Learned estimates of DFT results for possibly hypothetical materials.

Q: What does ML-HSE06 + SOC give for CdS₀.₂₅Se₀.₃₇₅Te₀.₃₇₅/ZnTe, coherently strained to (001)-oriented CdSe₀.₇₅Te₀.₂₅ (remark: this method failed a lab check)?
A: The hole barrier from the first layer into the second is -0.44 eV.

Q: What does ML-HSE06 + SOC give for In₀.₃₇₅Ga₀.₆₂₅As₀.₄₃₇₅P₀.₅₆₂₅/MgS, coherently strained to (110)-oriented GaAs (remark: this method failed a lab check)?
A: The hole barrier from the first layer into the second is 2.38 eV.

Q: What does ML-HSE06 + SOC give for In₀.₄₃₇₅Ga₀.₅₆₂₅As₀.₇₅P₀.₂₅/ZnMgSe (43.75% Zn), coherently strained to (001)-oriented GaSb (remark: this method failed a lab check)?
A: The hole barrier from the first layer into the second is 1.24 eV.

Task: estimate the ML-HSE06 + SOC result for Ge/InGaAs (25% In), coherently strained to (110)-oriented GaAs (remark: this method failed a lab check).
Answer: hole barrier from the first layer into the second 0.43 eV

Task: estimate the ML-HSE06 + SOC result for InAlAs (25% In)/Al₀.₇₅Ga₀.₂₅As₀.₅₆₂₅Sb₀.₄₃₇₅, coherently strained to (001)-oriented GaSb (remark: this method failed a lab check).
Answer: hole barrier from the first layer into the second -0.27 eV

Task: estimate the ML-HSE06 + SOC result for AlGaAs (12.5% Al)/In₀.₁₂₅Ga₀.₈₇₅As₀.₃₇₅P₀.₆₂₅, coherently strained to (001)-oriented Al₀.₁₂₅Ga₀.₈₇₅As (remark: this method failed a lab check).
Answer: hole barrier from the first layer into the second 0.14 eV

Q: What does ML-HSE06 + SOC give for InAlN (18.75% In)/InGaN (12.5% In), coherently strained to (101̄0)-oriented In₀.₀₆₂₅Al₀.₉₃₇₅N (remark: this method failed a lab check)?
A: The hole barrier from the first layer into the second is -0.54 eV.

Q: What does ML-HSE06 + SOC give for GaAs/Hg₀.₁₈₇₅Zn₀.₈₁₂₅S₀.₇₅Te₀.₂₅, coherently strained to (001)-oriented GaAs (remark: this method failed a lab check)?
A: The hole barrier from the first layer into the second is 0.57 eV.

Q: What does ML-HSE06 + SOC give for AlGaAs (25% Al)/Al₀.₂₅Ga₀.₇₅As₀.₈₁₂₅Sb₀.₁₈₇₅, coherently strained to (001)-oriented GaAs (remark: this method failed a lab check)?
A: The hole barrier from the first layer into the second is -0.32 eV.

Q: What does ML-HSE06 + SOC give for In₀.₆₈₇₅Al₀.₁₈₇₅Ga₀.₁₂₅As/In₀.₃₁₂₅Al₀.₆₈₇₅As₀.₈₇₅Sb₀.₁₂₅, coherently strained to (001)-oriented InP (remark: this method failed a lab check)?
A: The hole barrier from the first layer into the second is 0.10 eV.

Q: What does ML-HSE06 + SOC give for InP/Hg₀.₃₁₂₅Zn₀.₅Mg₀.₁₈₇₅S₀.₅₆₂₅Te₀.₄₃₇₅, coherently strained to (001)-oriented InP (remark: this method failed a lab check)?
A: The hole barrier from the first layer into the second is -0.08 eV.

Task: estimate the ML-HSE06 + SOC result for InGaP (56.25% In)/AlGaAs (18.75% Al), coherently strained to (110)-oriented In₀.₀₆₂₅Ga₀.₉₃₇₅As (remark: this method failed a lab check).
Answer: hole barrier from the first layer into the second -0.35 eV

Task: estimate the ML-HSE06 + SOC result for GeSn (12.5% Sn)/AlGaSb (87.5% Al), coherently strained to (110)-oriented InP (remark: this method failed a lab check).
Answer: hole barrier from the first layer into the second 0.18 eV

Q: What does ML-HSE06 + SOC give for In0.5625Al0.0625Ga0.375As/InAs0.5P0.5 on In0.875Al0.125As(001) (remark: this method failed a lab check)?
A: The hole barrier from the first layer into the second is 0.23 eV.

Q: What does ML-HSE06 + SOC give for GaP/InPSb (31.25% Sb), coherently strained to (001)-oriented GaSb (remark: this method failed a lab check)?
A: The hole barrier from the first layer into the second is 0.01 eV.

Q: What does ML-HSE06 + SOC give for GaAs/In0.0625Al0.9375P on GaAs(001) (remark: this method failed a lab check)?
A: The hole barrier from the first layer into the second is 0.89 eV.

Task: estimate the ML-HSE06 + SOC result for AlN/MgZnO (31.25% Mg), coherently strained to (101̄0)-oriented GaN (remark: this method failed a lab check).
Answer: hole barrier from the first layer into the second -0.36 eV

Task: estimate the ML-HSE06 + SOC result for Zn0.6875Cd0.3125Se/Si0.21875Ge0.78125 on GaAs(001) (remark: this method failed a lab check).
Answer: hole barrier from the first layer into the second -1.20 eV

Task: estimate the ML-HSE06 + SOC result for InAs0.375P0.625/In0.5Al0.5As on GaAs(110) (remark: this method failed a lab check).
Answer: hole barrier from the first layer into the second 0.10 eV

Q: What does ML-HSE06 + SOC give for InGaAs (93.75% In)/In₀.₅₆₂₅Al₀.₄₃₇₅As₀.₃₁₂₅Sb₀.₆₈₇₅, coherently strained to (001)-oriented GaSb (remark: this method failed a lab check)?
A: The hole barrier from the first layer into the second is -0.34 eV.

Task: estimate the ML-HSE06 + SOC result for CdMgTe (50% Cd)/CdSe, coherently strained to (001)-oriented AlSb (remark: this method failed a lab check).
Answer: hole barrier from the first layer into the second 0.58 eV

Task: estimate the ML-HSE06 + SOC result for Zn0.8125Mg0.1875Se0.4375Te0.5625/Ge on AlSb(110) (remark: this method failed a lab check).
Answer: hole barrier from the first layer into the second -1.15 eV

Task: estimate the ML-HSE06 + SOC result for SiGe (93.75% Ge)/Ge, coherently strained to (110)-oriented Si₀.₂₅Ge₀.₇₅ (remark: this method failed a lab check).
Answer: hole barrier from the first layer into the second -0.07 eV

Task: estimate the ML-HSE06 + SOC result for Si₀.₂₅Ge₀.₇₁₈₇₅Sn₀.₀₃₁₂₅/In₀.₃₁₂₅Al₀.₆₈₇₅As₀.₀₆₂₅P₀.₉₃₇₅, coherently strained to (110)-oriented GaAs₀.₈₁₂₅Sb₀.₁₈₇₅ (remark: this method failed a lab check).
Answer: hole barrier from the first layer into the second 1.20 eV